Properties predicted by machine learning for real and hypothetical materials (not first-principles results)

Calculations on Pm-3m NiAl(110) on Pmmn CuTe(001) with ML-r²SCAN+rVV10 (remark: this method failed a lab check) yield an ideal work of separation of 0.7 J/m^2.

With ML-r²SCAN+rVV10, we obtain for the monoclinic TaON (11-1)/monoclinic HgCdO2 (11-1) interface (remark: this method failed a lab check) an ideal work of separation of 1.3 J/m^2.

With ML-r²SCAN+rVV10, we obtain for the pyrochlore La2Zr2O7 (110)/trigonal HfS2 (0001) interface (remark: this method failed a lab check) an ideal work of separation of 0.3 J/m^2.

Calculations on Fm-3m Mg2Sn(111) on P-3m1 CaMg2Bi2(0001) with ML-r²SCAN+rVV10 (remark: this method failed a lab check) yield an ideal work of separation of 0.9 J/m^2.

With ML-r²SCAN+rVV10, we obtain for I4/mmm In(101) on P63mc PbI2(0001) [4H polytype] (remark: this method failed a lab check) an ideal work of separation of 0.3 J/m^2.

With ML-r²SCAN+rVV10, we obtain for the hexagonal Si3N4 (11-20)/cubic Na2Se (111) interface (remark: this method failed a lab check) an ideal work of separation of 1.3 J/m^2.

Calculations on P6222 NbSi2(10-10) on P4mm BaTiO3(110) with ML-r²SCAN+rVV10 (remark: this method failed a lab check) yield an ideal work of separation of 1.8 J/m^2.

With ML-r²SCAN+rVV10, we obtain for the cubic LaSb (100)/thortveitite-type In2Si2O7 (010) interface, coincidence cell 2 (remark: this method failed a lab check) an ideal work of separation of 1.6 J/m^2.